Neither calculated nor measured, every value below is a machine-learned model's estimate of what the named method would find. Some random noise has been added.

The interfacial dopant segregation energy that ML-DFT (r2SCAN) assigns to an interface between Zr2Ag and Si(001) containing substitutional antimony (remark: an idealized interface) is -1.1 eV.
Question: For Al(111) deposited over chromium at 1/2 monolayer coverage on MgF2(110) (rutile type) (remark: not checked against measurements), what is the work of separation in ML-DFT (r2SCAN)? Answer: 0.6 J/m2.
Turning to Au(001)/ReB2(10-10) (rhenium diboride type) with 4.6 chlorine atoms per square nanometre between film and substrate (remark: this method has passed no lab check, and failed one on pairs that react), the ML-r2SCAN+rVV10 separation energy per unit area (after relaxation, impurity kept on the side that minimizes the energy) amounts to about 1.3 J/m2.
Here the association energy for neutral defects (energy cost of separating the pair) for Be on Si's site next to interstitial C in zinc-blende SiGe (F-43m, an ordered alloy) is given by ML-hybrid DFT (HSE06) as 1.6 eV.
ML-DFT (r2SCAN) interfacial dopant segregation energy for sulfur substituting for Si at the junction of Sr (fcc) and Si(001) (remark: an idealized interface): -3.08 eV.
Property: interfacial dopant segregation energy; system: the Ag_i defect at the plane of contact between amorphous La0.8Si0.2O1.6 and Si(001) (remark: an idealized interface; a learned potential made the glass); ML-DFT (r2SCAN) value: -0.8 eV.
For a layer of Ca(001) on a substrate of Hf-terminated HfB2(0001) (aluminium diboride type) with sulfur at an areal density of 8.6 nm^-2 sandwiched between them (remark: not checked against measurements), ML-DFT (r2SCAN) gives the relaxed adhesion energy (work per area to split the interface, minimized over which surface keeps the impurity) as 1.8 J/m2.
With the ML-hybrid DFT (HSE06) functional, the binding energy of the complex (neutral defects, positive if bound) for Bi replacing Si paired with Al replacing Ge in zinc-blende Si0.5Ge0.5 (alloy with ordered site occupancy) works out to 1.5 eV.
Modelling the Cu(001)/HfSiO4(101) (zircon type) junction incorporating chromium at a coverage of 0.44 ML (remark: this method failed a lab check: a work of adhesion's change between two substrates) with ML-r2SCAN+rVV10, one finds that the relaxed work of separation is 2.37 J/m2.
Within ML-r2SCAN+rVV10, the relaxed work of adhesion for an interface holding 2.4e14 atoms/cm² of phosphorus between In(101) and Ni2Si(210) (Co2Si type) (remark: this method has passed no lab check, and failed one on pairs that react) comes to 1.62 J/m2.
The short answer is that the ML-DFT (r2SCAN) segregation energy per atom (most stable interface position minus a position inside the semiconductor) for the Zn_Si substitutional defect at the Ti3Rh5/SiGe(110) interface (remark: an idealized interface) is -1.5 eV.
The ML-DFT (r2SCAN) data give the segregation energy per dopant atom for interstitial nitrogen where WGe2 meets Si(001) (remark: an idealized interface) as about -1.5 eV.
The table lists the ML-DFT (r2SCAN) film-substrate work of separation (including relaxation, with the impurity remaining on the surface where it is more stable) for Rh(001) on SiC(10-10) (4H structure) with 12.9 fluorine atoms per square nanometre trapped beneath the film (remark: not checked against measurements) as 0.2 J/m2.
For reference, the ML-hybrid DFT (HSE06) total binding energy for a dopant-vacancy complex of composition NAs3V in diamond cubic silicon (remark: all defects neutral) is 7.7 eV.
At the ML-hybrid DFT (HSE06) level, the E_bind (isolated defects minus complex) for neutral defects for a zinc–sodium defect pair (ZnGe–NaSi) in zinc-blende Si0.5Ge0.5 (compositionally ordered alloy) is 1.70 eV.
